Within ML-HSE06, Ba2MgCrN4 [P2_1/m] is found to have an estimated energy gap of 2.23 eV.
Within ML-r²SCAN+rVV10, CuCd2Se2I(01-14) [P3m1] is found to have a γ_surf of 0.39 J/m².